1. a-SiO₂-TiO₂ (32 mol% TiO₂, balance SiO₂): ML-DFT (r2SCAN) (remark: a learned potential made the glass) εs 6.37
2. interface of β-AlGaO₃ with β-AlGa₀.₅In₀.₅O₃, coherently strained to (001)-oriented β-In₀.₂₅Ga₁.₇₅O₃: an ML model of a dielectric-dependent hybrid + spin-orbit coupling (remark: this method failed a lab check) valence band offset of β-AlGaO₃ with respect to β-AlIn₀.₅Ga₀.₅O₃ -0.07 eV
3. ZnSnP2 in I-42d: ML-r2SCAN, quasi-harmonic to first order r²SCAN orientation-averaged coefficient of linear thermal expansion at room temperature 6.1 10⁻⁶/K
4. Ni₆Pr₃Si₂ in Im3̄m, No. 229: ML-DFT (r2SCAN) (remark: 4f levels left out) estimated bandgap 0.00 eV